Estimated by a model fitted to DFT

film of RuSb₂(101) on PbTe(100) by estimated r²SCAN+rVV10 -> work of separation 1.1 J/m²
film of WSi₂(001) on K₂HgO₂(001) by estimated r²SCAN+rVV10 (remark: this method failed a lab check: work of separation) -> work of separation 0.4 J/m²
film of 1T'-MoTe₂(001) on Cs₂SnCl₆(111) by estimated r²SCAN+rVV10 (remark: this method failed a lab check: work of separation) -> work of separation 0.2 J/m²
film of SnF₄(001) on CuInSe₂(110) by estimated r²SCAN+rVV10 -> work of separation 0.4 J/m²
film of CdZnTe₂(100) [zincblende (110)] on TlCl(110) by estimated r²SCAN+rVV10 -> work of separation 0.3 J/m²
film of TiS₃(101̄) on BAs(110) by estimated r²SCAN+rVV10 -> work of separation 0.9 J/m²
film of FePt(001) on BaAg₅(0001) by estimated r²SCAN+rVV10 -> work of separation 2.6 J/m²
film of hexagonal BN(0001) on Ca₂V₂O₇(001) by estimated r²SCAN+rVV10 -> work of separation 0.4 J/m²
Fm-3m TiN(100) on P4/mbm RbAlF4(100) by estimated r²SCAN+rVV10 (remark: this method failed a lab check: work of separation) -> work of separation 0.6 J/m²
film of NiS(022̄1) on AgInO₂(011̄2) by estimated r²SCAN+rVV10 (remark: this method failed a lab check: work of separation) -> work of separation 0.9 J/m²
film of Ni(110) on TiTe₂(0001) by estimated r²SCAN+rVV10 -> work of separation 1.7 J/m²
film of SnF₄(001) on Ba₂PCl(101̄4) by estimated r²SCAN+rVV10 -> work of separation 0.6 J/m²
film of Y₂BiO₂(001) on LiF(100) by estimated r²SCAN+rVV10 (remark: this method failed a lab check: work of separation) -> work of separation 0.8 J/m²
film of BaB₂Se₆(001) on CuInS₂(110) by estimated r²SCAN+rVV10 -> work of separation 0.3 J/m²
film of TaRu(110) on Ag₂O₃(010) by estimated r²SCAN+rVV10 (remark: this method failed a lab check: work of separation) -> work of separation 8.3 J/m²
film of TiTc(110) on Cu(100) by estimated r²SCAN+rVV10 -> work of separation 4.1 J/m²